Estimates for ideal, clean interfaces

At the ML-estimated r2SCAN+rVV10 level, Pt(111) on top of Y-terminated YB₂(0001) (aluminium diboride structure) (remark: this method has passed no lab check, and failed one on pairs that react) shows a work of separation of 4.83 J/m².
According to ML-estimated r2SCAN+rVV10, PtSn(101̄1) [P6₃/mmc] on Sr₂Nb₅O₉(001) [P4/mmm] has a work of separation of 1.67 J/m².